Machine-learning estimates for known or invented materials (not first-principles results):

CsInSiO4 (R-3, no. 148), (14-50) slab; an ML model of the study of adsorption in HSE06+D4 (starting from r2SCAN's structures); ΔE_O* (HSE06+D4): 2.97 eV
Al3AgP4RuO17 (Cc, no. 9); ML-GW (G₀W₀@r2SCAN); estimated bandgap: 2.74 eV
SiMg2O4 (P42/mbc, no. 135); ML-r2SCAN; electronic contribution to the dielectric constant from r2SCAN: 2.85
Ta4H7N7O4 (P-1, no. 2); ML-r2SCAN+rVV10; formation energy from the elements: -1.31 eV/atom
bcc Nb, dilute As impurity; ML-r2SCAN; heat of solution ΔH_sol from the pure element: -1.24 eV
In0.4375Al0.1875Ga0.375As/In0.3125Ga0.6875As0.8125P0.1875 on InP(001); ML-HSE06+SOC (remark: this method failed a lab check); valence-band edge of the first layer above that of the second layer: -0.13 eV
MgNi3O7 (R-3, no. 148), (11-20) slab; ML-r2SCAN+U+rVV10; E_vac − E_VBM: 6.74 eV
RaPtBi (P-6m2, no. 187), (10-10) slab; ML-RPBE; ΔE_ads(OH) at the RPBE level: -0.65 eV
Y2O2Te (I4/mmm), Te vacancy; ML-HSE06 (remark: further charges may be stable); donor level (+/0) above Ev: 1.63 eV
Mn8Zn5Ni4 (Cmmm, no. 65), (131) slab; ML-r2SCAN; electron work function: 4.48 eV
Ga10Si2O19 (R3, no. 146); ML-r2SCAN (remark: without LO-TO splitting); highest phonon wavenumber at q = 0 (without LO–TO splitting): 971 cm-1
rhombohedral Bi3Se4 (0001)/cubic SrF2 (111) interface; ML-r2SCAN+rVV10 with HSE06 band edges (remark: this method failed a lab check); n-SBH: 4.37 eV
SiGe (001) covered by InBi; ML-r2SCAN; interfacial energy: 0.58 J m⁻²
C2H4CdClN5 (P21/c); ML-r2SCAN+rVV10; hole mass: 5.8 m_0
1L Bi2Te3/TiSe2 interface; ML-r2SCAN+rVV10 with HSE06 band edges (remark: this method failed a lab check); n-SBH: 0.26 eV
tetragonal Nb5Ge3 (101)/rocksaline MgMoN2 (0001) interface, coincidence cell 2; ML-r2SCAN+rVV10 with HSE06 band edges (remark: this method failed a lab check); n-SBH: 1.34 eV
non-crystalline 30.7Al2O3–26.1BaO–26.1ZrO2–17SiO2 (mol%); ML-r2SCAN+rVV10 (remark: a learned potential made the glass); density (d): 3.99 g cm⁻³
P63/mmc NiAs(10-10) on R-3c RhF3(10-14); ML-r2SCAN+rVV10 with HSE06 band edges (remark: this method failed a lab check); n-SBH: 1.61 eV
bilayer of HfS2; ML-r2SCAN+rVV10 (remark: this method failed a lab check); separation energy per unit area: 0.273 J m⁻²
α-BaCu2S2 (100) covered by orthorhombic Bi2SiO5 (100); ML-r2SCAN+rVV10 (remark: this method failed a lab check); work of separation per unit area: 1.20 J m⁻²
Mg5Se3S2 (C2/m); ML-r2SCAN and r2SCAN+rVV10; high-frequency dielectric constant ε∞: 5.50
cubic perovskite ThTaN3; ML-r2SCAN; electronic contribution to the dielectric constant from r2SCAN: 14.3
MnPd3Al4 (Immm, no. 71); ML-r2SCAN; plasma frequency: 4.52 eV
MgTi2Ga3 (Pnma), (210) surface; ML-RPBE; N adsorption energy (RPBE): -1.56 eV